Estimated by a model fitted to DFT

According to surrogate HSE06, the complex formed by a P atom occupying a N lattice site and a vanadium interstitial defect in wurtzite gallium(III) nitride in P6₃mc has a pairing energy (energy released on pairing) for E_F at the VBM of 0.27 eV.
At the ML-estimated HSE06 level, one N atom in place of a host O atom as a nearest neighbour of an interstitial Na atom in monoclinic HfO2 in P21/c shows a binding energy (positive if they attract) (N_O(+2) + Na_i(+1) → N_O–Na_i(+3)) of -0.39 eV.
According to ML-predicted HSE06, a single Fe atom replacing Al immediately neighbouring Cl substituting for N in w-AlN has a pair binding energy (Cl_N(+1) + Fe_Al(-1) → Cl_N–Fe_Al(0)) of 1.54 eV.
At the surrogate HSE06 level, the C_Cd-C_Cd pair in zinc-blende CdTe shows a pair binding energy (C_Cd(+2) + C_Cd(+2) → C_Cd–C_Cd(+4)) of -0.54 eV.
According to estimated HSE06, the 1NN complex of N substituting for O with Be substituting for Zr in monoclinic ZrO2 in P21/c has a Fermi-level-dependent binding energy at mid-gap of -0.15 eV.
According to ML-estimated HSE06, a Li_i interstitial beside interstitial Cr in silicon has a binding energy, neutral complex from neutral partners of 0.34 eV.
According to ML-HSE06, a nearest-neighbor pair of C substituting for P and substitutional B on the In sublattice in cubic InP in F-43m has a binding energy with pair and constituents neutral of -0.23 eV.
At the ML-predicted HSE06 level, a Mn_Zr substitution next to interstitial Cu in HfZrO4 in Pc (an ordered alloy) (remark: shallow levels aren't counted) shows a +1/0 level relative to the VBM of 2.27 eV.
According to ML-HSE06, a complex of beryllium substituting for germanium and substitutional phosphorus on the silicon sublattice in zinc-blende SiGe (an ordered alloy) has an association energy for Be_Ge(-2) + P_Si(+1) → Be_Ge–P_Si(-1) of 0.92 eV.
According to surrogate HSE06, Al on Sn's site next to Na on Sn's site in rutile SnO2 (remark: shallow levels aren't counted) has a transition level for -3/-4 relative to the VBM of 2.56 eV.
According to ML-predicted HSE06, the nearest-neighbour pair of Mn at a site normally held by Ga and Sn occupying one Zn site in InGaZnO4 in P2/m (an ordered alloy) (remark: shallow levels aren't counted) has a charge transition level (+3/+2) below the conduction band minimum of 2.51 eV.
According to ML-HSE06, one H atom in an interstitial position and Li at a site normally held by Al on neighbouring sites in sapphire (Al2O3) (remark: shallow levels aren't counted) has a thermodynamic 0/-1 level above the valence band of 1.15 eV.
At the ML-estimated HSE06 level, Be on Si's site next to Zr on C's site in 3C-SiC shows a binding energy (positive if they attract) (Be_Si(0) + Zr_C(+2) → Be_Si–Zr_C(+2)) of 3.56 eV.
According to surrogate r2SCAN, Re migration by the interstitial mechanism in BN in P63/mmc (hexagonal, charge +1) has a migration barrier of 0.53 eV.
According to ML-predicted HSE06, the nearest-neighbour configuration of the V_Be defect and one Fe atom in an interstitial position in wurtzite BeO (remark: shallow levels aren't counted) has a ε(+1/0) referenced to the valence band edge of 1.97 eV.
At the ML-estimated HSE06 level, the C_O substitutional defect in the first coordination shell of the Ga_Zn substitutional defect in wurtzite ZnO (remark: shallow levels aren't counted) shows a +3/+1 level, VBM-referenced of 0.22 eV.
At the estimated HSE06 level, the nearest-neighbour configuration of In substituting for Ga and Ga at a site normally held by O in β-Ga2O3 (remark: shallow levels aren't counted) shows a (+3/+1) level measured from the valence band maximum of 2.51 eV.
At the ML-estimated r2SCAN level, S_Co–V_Co pair in hcp Co shows a rate-limiting migration barrier of 0.82 eV.
At the surrogate r2SCAN level, As migration by the interstitial mechanism in ZnTe in F-43m (zinc-blende, charge +1) shows an energy barrier for diffusion (excluding formation) of 0.49 eV.
At the estimated HSE06 level, a single Cl interstitial directly beside a single In atom replacing Ge in diamond-cubic Ge in Fd-3m shows a binding energy associated with In_Ge(-1) + Cl_i(+1) → In_Ge–Cl_i(0) of 0.59 eV.
According to ML-predicted HSE06, the Ti_Ga-Na_i complex in zinc-blende GaAs has a binding energy of the neutral pair of 0.08 eV.
According to surrogate HSE06, K replacing a Si atom paired with a Zr atom occupying a Si site in α-quartz SiO2 has a binding energy of the +2 complex of 1.08 eV.
At the surrogate HSE06 level, the P-on-C substitution paired with the N_i defect at nearest-neighbour distance in diamond (C) shows an energy gain upon P_C(+1) + N_i(-1) → P_C–N_i(0) of 1.84 eV.
At the surrogate HSE06 level, the Y-on-Ti substitution immediately neighbouring one Se atom in place of a host O atom in rutile TiO2 (remark: shallow levels aren't counted) shows a +1/-1 thermodynamic level (from VBM) of 1.3 eV.
At the surrogate r2SCAN level, Mo_i^+4 in quartz-type GeO2 shows a migration barrier of 1.17 eV.
At the estimated HSE06 level, Be substituting for Si directly beside one P atom in place of a host N atom in beta-Si3N4 in P63/m shows a binding energy (positive if they attract) (Be_Si(-2) + P_N(0) → Be_Si–P_N(-2)) of 0.38 eV.
According to ML-predicted r2SCAN, the interstitial Zr atom carrying total charge +2 in LiTaO3 (rhombohedral) has a diffusion barrier of 2.04 eV.
At the surrogate HSE06 level, barium substituting for aluminum paired with a gallium atom occupying an aluminum site in rhombohedral LaAlO3 shows a binding energy (positive if they attract) (Ba_Al(+2) + Ga_Al(0) → Ba_Al–Ga_Al(+2)) of 0.18 eV.
At the ML-HSE06 level, Sc on Hf's site next to interstitial Hf in HfSiO4 in I41/amd shows a binding energy (positive if they attract) (Sc_Hf(-1) + Hf_i(0) → Sc_Hf–Hf_i(-1)) of 0.7 eV.
At the ML-HSE06 level, the Ni_i defect and the Al-on-In substitution on neighbouring sites in bixbyite In2O3 in Ia-3 shows a binding energy in the neutral charge state of 0.35 eV.